Estimates for ideal, clean interfaces

Crystal & Functional & Remark & Ideal work of separation (W$_{sep}$) [J m⁻²] \\
\hline
LaZn (110) (Pm-3m) grown on SrPd$_{5}$ (0001) (P6/mmm) & surrogate r²SCAN+rVV10 & - & 3.75 \\
Pm-3m TbHg(111) on P-3m1 Sb2Te(0001) & surrogate r²SCAN+rVV10 & - & 2.19 \\
Cu$_{3}$PSe$_{4}$ (010) (Pmn2$_{1}$) grown on Sr$_{3}$GaN$_{3}$ (0001) (P6$_{3}$/m) & surrogate r²SCAN+rVV10 & - & 1.1 \\
Ir (100) (Fm-3m) grown on InTe (111) (Fm-3m) & surrogate r²SCAN+rVV10 & - & 2.79 \\
NbIr$_{3}$ (110) (Pm-3m) grown on Y$_{4}$C$_{5}$ (010) (Pbam) & surrogate r²SCAN+rVV10 & - & 4.22 \\
NbSe$_{2}$ (0001) (P6$_{3}$/mmc) grown on TiS$_{2}$ (0001) (P-3m1) & surrogate r²SCAN+rVV10 & this method failed a lab check: work of separation & 0.37 \\
Cs$_{2}$PbCl$_{6}$ (110) (Fm-3m) grown on CuGaS$_{2}$ (110) (I-42d) & surrogate r²SCAN+rVV10 & - & 0.4 \\
VH$_{2}$ (111) (Fm-3m) grown on V (110) (Im-3m) & surrogate r²SCAN+rVV10 & - & 4.38 \\